Values estimated by a neural network (not calculations)

crystal  space group  system  method  remark  result
a-Hf0.78Zr0.22O0.706N0.863  -  -  ML-r²SCAN+rVV10  a learned potential made the glass  ρ 9.15 g/cm3
interface between crystalline Ta3NbN4 and amorphous HfO2, with 2 interfacial O atoms per nm²  -  -  ML-r²SCAN  a learned potential made the glass  work per unit area to separate the interface without relaxation 4.06 J m⁻²
ordered AgTe0.5Se0.5S  Cc  -  ML-r²SCAN and r²SCAN+rVV10  -  static dielectric constant ε0 15.0
orthorhombic Ba2In2O5(010) surface  -  -  ML-r²SCAN  -  ionization energy 5.50 eV
amorphous Ge47As17Te36  -  -  ML-r²SCAN+rVV10  a learned potential made the glass  energy of formation from the elements 0.09 eV/atom
monoclinic MoO2 (010)/cubic GaAs (110) junction  -  -  ML-r²SCAN+rVV10  this method failed a lab check  work of separation per unit area 0.74 J m⁻²
amorphous 54ZnO-46HfO2 (mol%)  -  -  ML-r²SCAN  a learned potential made the glass  static relative permittivity εr 16.8
Mg15SnTe16  I-43m  -  ML-r²SCAN+rVV10  without LO-TO splitting  highest phonon wavenumber at q = 0 (without LO–TO splitting) 289 cm^-1
Ba6TiO8(211) surface  Fm-3m  -  an ML model of the study of adsorption in HSE06+D4 (starting from r²SCAN's structures)  -  ΔE_ads(H2O) at the HSE06-D4 level -1.10 eV
Ba3Pd2Zn9  Immm  -  ML-r²SCAN  -  ΔEf -0.30 eV/atom
Ni4Bi4O17(O2)  P1  -  ML-HSE06  -  electronic dielectric constant 6.06
single-layer InSe in contact with VSe2  -  -  ML-r²SCAN+rVV10  -  energy per unit area to separate the interface into unrelaxed slabs 0.25 J m⁻²
amorphous 89.2SnO2-7.5Bi2O3-3.2GeO2 (mol%)  -  -  ML-r²SCAN+rVV10  a learned potential made the glass  tensile modulus 111 GPa
AgHoO2  R-3m  -  ML-r²SCAN  -  static dielectric constant ε0 10.4
IrZn2Al  I4/mmm  -  ML-r²SCAN  -  ħω_p 5.81 eV
interface between Mo3Ni and amorphous HfO2  -  -  ML-r²SCAN  a learned potential made the glass  work per unit area to separate the interface without relaxation 2.60 J m⁻²
K2Cd2Te3  C2/c  -  ML-r²SCAN+rVV10  -  estimated Eg 1.72 eV
Ta2AlC/Ga2AsP (001) metal-semiconductor junction  -  -  ML-r²SCAN with HSE06 band edges  this method failed a lab check  n-type barrier height 0.81 eV
Na3SbO  P-1  -  ML-r²SCAN  -  bulk modulus 24.7 GPa
ordered Hf0.75Zr0.25In(10-11) surface  R3  -  ML-RPBE  -  *OH adsorption energy ΔE from RPBE -1.53 eV
Ti  P63/mmc  dilute solid solution of zinc  ML-r²SCAN  -  dissolution energy from the elemental solute -0.25 eV
Ti7Nb9CoO17  Cm  -  ML-r²SCANh  -  ΔEf -2.54 eV/atom
ZrNb2N3  P-3m1  -  ML-r²SCAN  -  electrical resistivity at 300 K 30.6 μΩ·cm
Be4Co2Ag6Sb9(10-1) surface  P2/m  -  ML-r²SCAN  -  r2SCAN-calculated oxygen adsorption energy ΔE_O -0.45 eV
P42/mnm Ti2N(111) on P4/nmm LiOH(001)  -  -  ML-r²SCAN+rVV10 with HSE06 band edges  this method failed a lab check  n-type barrier height 0.96 eV
Hf  P63/mmc  dilute Ru solute  ML-r²SCAN  -  dissolution energy from the elemental solute 0.50 eV
BaBeMo3O8  P3m1  temperature: 300  ML-r²SCAN  -  isotropic average of the lattice thermal conductivity tensor at 300 K without isotopic disorder (phonon Boltzmann equation, r2SCAN meta-GGA) 6.2 W/m·K
Sr3MoO6  Cmc21  -  ML-r²SCAN  -  effective hole mass 4.4 m_0
NiFe2SiO6  P2/c  -  ML-r²SCAN+U  -  effective mass of electrons 15.7 m_0
a-Ta0.55Al0.31Ti0.14O1.49N0.42  -  -  ML-HSE06  a learned potential made the glass  estimated Eg (with band tails) 3.43 eV
ZrNb2Te6S3I3  P2/m  -  ML-HSE06+D3  -  ΔEf -0.71 eV/atom
a-Si72Mg14Hf14  -  -  ML-r²SCAN  a learned potential made the glass  energy of formation from the elements 0.02 eV/atom